Machine-learning estimates, not calculations

zinc-blende GaP (F-43m), Se on P's site next to Se on P's site / ML-estimated HSE06 / binding energy with the Fermi level at the valence band's top: -0.36 eV
HfO2 (P21/c), +1 state of N_O–V_O pair, monoclinic / surrogate r2SCAN / migration barrier: 2.31 eV
CaF2 (Fm-3m), Mg on Ca's site next to interstitial Na / estimated HSE06 / neutral-state association energy: 0.81 eV
Ti (P63/mmc), Cl_Ti + V_Ti complex, hcp / estimated r2SCAN / activation energy for migration: 1 eV
rock-salt MgO, interstitial Cr next to interstitial Ni / ML-estimated HSE06 (remark: shallow levels aren't counted) / ε(+2/+1) referenced to the valence band edge: 3.66 eV
rutile GeO2, K at a site normally held by Ge and a single B atom replacing Ge on neighbouring sites / ML-predicted HSE06 (remark: shallow levels aren't counted) / -3/-4 level, VBM-referenced: 2.6 eV
wurtzite AlN, substitutional Mn on the Al site and one Cr atom in an interstitial position on neighbouring sites / estimated HSE06 (remark: shallow levels aren't counted) / depth of the +1/0 level below the CBM: 3.2 eV
monoclinic ZrO2, Ga_Zr substitution paired with a Na_i interstitial / ML-predicted HSE06 / binding energy (positive if they attract) (Ga_Zr(+1) + Na_i(+1) → Ga_Zr–Na_i(+2)): 0.47 eV
diamond, V_C-F_i pair / ML-HSE06 (remark: shallow levels aren't counted) / E(-1/-2) − E_VBM: 3.6 eV
bixbyite In2O3 (Ia-3), Ca substituting for In directly beside one B atom in place of a host In atom / ML-HSE06 / complex binding energy with E_F at mid-gap: 0.31 eV
zinc-blende GaSb, Ga-site Zr with an adjacent Ga vacancy in charge state 0 / ML-estimated r2SCAN / migration barrier: 1.81 eV
hexagonal GaN, 1NN complex of the Mo_Ga substitutional defect with a single Sn atom replacing Ga / ML-predicted HSE06 / reaction energy gain for Mo_Ga(+3) + Sn_Ga(+1) → Mo_Ga–Sn_Ga(+4): -1.45 eV
β-Si3N4, single Si vacancy and the I_N substitutional defect on neighbouring sites / ML-HSE06 / stabilization energy of the pair in I_N(+2) + v_Si(-2) → I_N–v_Si(0): 6.2 eV
garnet Y3Al5O12, +1 state of the interstitial W atom / estimated r2SCAN / activation energy for migration: 1.21 eV
MoS2 (P63/mmc), migration of interstitial Al, bulk 2H, charge -1 / estimated HSE06 / activation energy for migration: 1.29 eV
crystalline InGaZnO4, with Ga and Zn ordered in rows, nearest-neighbour pair of Ta at a site normally held by Ga and Sc substituting for Ga / estimated HSE06 / binding energy, neutral complex from neutral partners: 0.17 eV
BAs (F-43m), substitutional Ag on the B sublattice diffusing with a B vacancy in charge state +1, zinc-blende / surrogate HSE06 / hopping barrier for long-range diffusion: 3.43 eV
Si (Fd-3m), Co on interstitial sites in the +3 charge state, diamond-cubic / estimated r2SCAN / migration barrier: 0.97 eV
zinc-blende AlAs, empty As lattice site as a nearest neighbour of substitutional Ta on the Al site / estimated HSE06 (remark: shallow levels aren't counted) / 0/-1 level, VBM-referenced: 1.55 eV
4H-SiC, Sn-on-Si substitution next to a vanadium-on-Si substitution / ML-HSE06 / binding energy Eb (positive means attraction) for neutral defects: 0.09 eV
cubic GaAs, complex of Nb replacing a Ga atom and a Li atom at an interstitial site / ML-estimated HSE06 (remark: shallow levels aren't counted) / energy of the +3/+2 transition above the valence band top: 0.11 eV
anatase TiO2, yttrium at a titanium site next to a Ni_i interstitial / surrogate HSE06 (remark: shallow levels aren't counted) / +2/+1 ionization level above the VBM: 0.81 eV
Hf0.5Zr0.5O2 in hafnia's polar orthorhombic form, with Hf and Zr in alternate (001) planes, Ga at a Hf site next to Si replacing an O atom / estimated HSE06 / fixed-charge binding energy (q = +5): 2.9 eV
SiGe, ordered as zinc blende (the real alloy is random), C_Si substitution paired with a sodium atom at an interstitial site / ML-estimated HSE06 / binding energy (attraction positive) for C_Si(0) + Na_i(+1) → C_Si–Na_i(+1): -0.07 eV
alpha-quartz SiO2 (P3221), first-neighbour pair formed by Ca on the Si sublattice and Hf occupying one Si site / ML-predicted HSE06 / binding energy (positive if they attract) (Ca_Si(-2) + Hf_Si(0) → Ca_Si–Hf_Si(-2)): 0 eV
diamond-cubic Ge (Fd-3m), Bi on the Ge site next to a K_Ge substitution / ML-predicted HSE06 / energy gain upon Bi_Ge(+1) + K_Ge(-1) → Bi_Ge–K_Ge(0): 0.85 eV
α-Al2O3 (R-3c), first-neighbour pair formed by interstitial F and a single P atom replacing Al / surrogate HSE06 / binding energy of the -3 complex: -0.06 eV
ZrSiO4 (I41/amd), interstitial Br with charge +1, zircon-type / ML-predicted HSE06 / energy barrier for diffusion (excluding formation): 0.28 eV
β-Ga2O3, extra Li atom between lattice sites paired with Si at a site normally held by O at nearest-neighbour distance / ML-predicted HSE06 / binding energy (positive if they attract) (Fermi level at the conduction band's bottom): 1.19 eV
ZnTe (F-43m), As on the Te site paired with a Te vacancy carrying total charge +2, zinc-blende / estimated HSE06 / hopping barrier for long-range diffusion: 1.38 eV
rhombohedral LaAlO3, Ca at a La site next to a Li_Al substitution / ML-estimated HSE06 (remark: shallow levels aren't counted) / E(0/-1) − E_VBM: 0.7 eV
zinc-blende ZnS (F-43m), Li on Zn's site next to Mo on Zn's site / ML-predicted HSE06 / fixed-charge binding energy for Li_Zn(-1) + Mo_Zn(+1) → Li_Zn–Mo_Zn(0): 0.5 eV